Formula  Symmetry  Case  Theory  Result
Ge2ReO6  P-31m  at 300 K  ML-r²SCAN  isotopically pure lattice thermal conductivity 38 W/m-K
LiGaBr4  I-4  temperature: 300  ML-r2SCAN+D4  lattice contribution to the thermal conductivity at 300 K (directional average, single isotope per element, r2SCAN + BTE) 0.7 W/m-K
Mg3ZnTe4  P-43m  at T = 300 K  ML-r2SCAN+rVV10  isotopically pure lattice thermal conductivity 11 W/m-K
Cr12InPd2S17  P1  -  ML-r2SCAN+rVV10  lattice contribution to the thermal conductivity at 300 K (directional average, single isotope per element, r2SCAN + BTE) 2.0 W/m-K
RbUO2(AsO4)  C2/c  -  ML-r²SCAN  lattice contribution to the thermal conductivity at 300 K (directional average, single isotope per element, r2SCAN + BTE) 0.9 W/m-K
CaAl2O4  Pnma  temperature: 300  ML-r²SCAN  lattice contribution to the thermal conductivity at 300 K (directional average, single isotope per element, r2SCAN + BTE) 15 W/m-K
orthorhombic Ca2Ge  -  -  ML-r2SCAN+rVV10  lattice contribution to the thermal conductivity at 300 K (directional average, single isotope per element, r2SCAN + BTE) 2.0 W/m-K
TlCuMoSe2S2  P1  at T = 300 K  ML-r2SCAN+rVV10  isotopically pure lattice thermal conductivity 0.7 W/m-K
CuAs2O4  P4_2/m  at T = 300 K  ML-r2SCAN+U  isotopically pure lattice thermal conductivity 3.0 W/m-K
SrGa2C2O8  P2_1/c  at T = 300 K  ML-r²SCAN  isotopically pure lattice thermal conductivity 1.4 W/m-K
K2Li2SnTe4  Fmm2  at T = 300 K  ML-r2SCAN+rVV10  isotopically pure lattice thermal conductivity 0.6 W/m-K
ScNbInIrF12  R-3  -  ML-r2SCAN+rVV10  lattice contribution to the thermal conductivity at 300 K (directional average, single isotope per element, r2SCAN + BTE) 1.0 W/m-K